Properties predicted by machine learning for known or invented materials

We ran ML-r²SCAN+rVV10 on orthorhombic PdSi(011)/rhombohedral Cs2O(0001) and found that its interfacial dipole energy is 3.11 eV.

We ran ML-r²SCAN+rVV10 on F-43m BAs(110) on I-42d AgGaS2(110) and found that its interfacial dipole energy is 0.11 eV.

We ran ML-r²SCAN+rVV10 on hexagonal Co(0001)/cubic Ge(100), coincidence cell 2 and found that its interfacial dipole energy is 0.52 eV.

We ran ML-r²SCAN+rVV10 on cubic LaS(100)/hexagonal BaAgSb(10-12) and found that its interfacial dipole energy is -0.99 eV.

When Pnma YFeO3(110) on C2/c BiVO4(010) is calculated with ML-r²SCAN+rVV10, the interfacial dipole energy is -1.30 eV.

When P213 ZrOS(110) on Ia-3 Gd2O3(110) is calculated with ML-r²SCAN+rVV10, the interfacial dipole energy is 2.50 eV.

We ran ML-r²SCAN+rVV10 on Pmn21 AgCu2PS4(010) on P21/c Bi2O3(010), fit 2 and found that its interfacial dipole energy is 1.00 eV.

When cubic GaP(111)B/monoclinic YTaO4(11-1), coincidence cell 3 is calculated with ML-r²SCAN+rVV10, the interfacial dipole energy is 0.68 eV.